Estimated by a model fitted to DFT

Formula & Functional & Remark & Result \\
\hline
P-3m1 MgAl2C2(0001) on Fm-3m CaS(100) & ML-r²SCAN+rVV10 & - & ideal work of separation (W_sep) 0.63 J/m2 \\
HfO2 (100) (polar orthorhombic hafnia structure)/V (110) interface & ML-r²SCAN+rVV10 & this method failed a lab check: a work of adhesion's change between two substrates & separation work 2.78 J/m2 \\
hexagonal Ta4AlC3 (0001) on bcc V (110) & ML-r²SCAN+rVV10 & - & ideal work of separation (W_sep) 5.47 J/m2 \\
bcc V (110) on hexagonal Ti (10-10) & ML-r²SCAN+rVV10 & - & ideal work of separation (W_sep) 4.72 J/m2 \\
monoclinic NbSb2 (10-1) on orthorhombic BaCl2 (100) & ML-r²SCAN+rVV10 & this method failed a lab check: work of separation & ideal work of separation (W_sep) 0.33 J/m2 \\
half-Heusler TmNiSb (110) on pyrochlore La2Zr2O7 (110) & ML-r²SCAN+rVV10 & - & ideal work of separation (W_sep) 1 J/m2 \\
orthorhombic Y3Ge4 (001) on cubic CuBr (110) & ML-r²SCAN+rVV10 & this method failed a lab check: work of separation & ideal work of separation (W_sep) 1.32 J/m2 \\
monoclinic CuAl (10-1) on tetragonal Bi2OS2 (001) & ML-r²SCAN+rVV10 & this method failed a lab check: work of separation & ideal work of separation (W_sep) 0.97 J/m2 \\
cubic Pd13Te3 (100) on rock-salt TbAs (100) & ML-r²SCAN+rVV10 & - & ideal work of separation (W_sep) 2.09 J/m2 \\
tetragonal V3B2 (201) on cubic YB6 (110) & ML-r²SCAN+rVV10 & - & ideal work of separation (W_sep) 4 J/m2 \\
Cmcm TiSi2(001) on Fm-3m PaN(111) & ML-r²SCAN+rVV10 & - & ideal work of separation (W_sep) 3.28 J/m2 \\
P4/mbm Nb3Si2(100) on P63/mmc Hf2S(10-10) & ML-r²SCAN+rVV10 & - & ideal work of separation (W_sep) 2.89 J/m2 \\